Machine-learning estimates, not calculations

surrogate r2SCAN+rVV10 predicts that a film of hexagonal YCu₅(10-10) on cubic YN(100) (remark: this method failed a lab check: work of separation) has a work of separation of 1.48 J/m².
surrogate r2SCAN+rVV10 predicts that a film of tetragonal HfO₂(101) on hexagonal Ba₄Ta₂O₉(0001) has a work of separation of 0.53 J/m².